Estimates for ideal, clean interfaces

| Compound | Functional | Remark | Work of separation [J/m^2] |
|---|---|---|---|
| SrTiO<sub>3</sub> (110) (Pm-3m)/LaFeO<sub>3</sub> (100) (Pnma) | estimated r²SCAN+rVV10 | - | 2.9 |
| Ca(001) on ZrN(001) (rock salt structure) | estimated r²SCAN+rVV10 | this method has passed no lab check, and failed one on pairs that react | 1.3 |
| PtSi (100) (Pnma)/W (100) (Pm-3n) | estimated r²SCAN+rVV10 | - | 4.7 |
| Tl (10-10) (P6<sub>3</sub>/mmc)/Sn (110) (I4<sub>1</sub>/amd) | estimated r²SCAN+rVV10 | - | 1 |
| Fd-3m YIr2(100) on Pm-3m ScRh3(100) | estimated r²SCAN+rVV10 | - | 4.5 |
| ZrW<sub>2</sub> (110) (Fd-3m)/W<sub>2</sub>B (001) (I4/mcm) | estimated r²SCAN+rVV10 | - | 5.8 |
| RuAl (110) in contact with NbN (110) | estimated r²SCAN+rVV10 | this method has passed no lab check, and failed one on pairs that react | 3.8 |
| Re (10-10) (P6<sub>3</sub>/mmc)/YB<sub>4</sub> (100) (P4/mbm) | estimated r²SCAN+rVV10 | - | 3.1 |